Surrogate-model predictions

| crystal | symmetry | system | functional | remark | result |
|---|---|---|---|---|---|
| bixbyite In₂O₃ | - | indium-vacancy-assisted migration of indium-site gallium, q = -3 | ML-r2SCAN | - | migration barrier 2.13 eV |
| zinc-blende SiGe | F-43m | substitutional bismuth on the silicon site adjacent to beryllium in an interstitial position (Bi_Si–Beᵢ), an ordered alloy | surrogate HSE06 | - | binding energy (positive if they attract) (between neutral defects) 0.35 eV |
| monoclinic HfO2 | P21/c | Al on Hf's site next to P on Hf's site | ML-predicted HSE06 | - | binding energy (positive if they attract) (Al_Hf(0) + P_Hf(+1) → Al_Hf–P_Hf(+1)) 0.7 eV |
| wurtzite GaN | P6₃mc | chlorine in an interstitial position adjacent to a nitrogen interstitial (Clᵢ–Nᵢ) | surrogate HSE06 | shallow levels aren't counted | transition level above valence band (+2/+1) 1.14 eV |